Estimates from a network trained on simulations for materials that may not exist.

Formula; Space group; Theory; Estimated bandgap [eV]
Li2CoBr4; I-42m; ML-r2SCAN+U+rVV10; 3.28